compound, space group, system, theory, remark, result
VGe3Mo4O14, P-1, "Mo and V on each other's sites, charge: 0", ML-r2SCAN+U, -, swap energy ΔE_swap for two nearby atoms 0.03 eV
tetragonal AlInP₂(112) [zincblende (110)]/rhombohedral RbSmSe₂(10-11) junction, -, -, ML-r2SCAN+rVV10, this method failed a lab check, work of separation 0.44 J/m²
monoclinic lanthanum oxyorthosilicate (100)/hexagonal Al₅C₃N(0001) junction, -, -, ML-r2SCAN+rVV10, this method failed a lab check, work of separation 0.91 J/m²
GaCoAl, P3m1, -, "ML-r2SCAN, quasi-harmonic to first order", -, r2SCAN-calculated average linear thermal expansivity at T = 300 K 12.1 ppm/K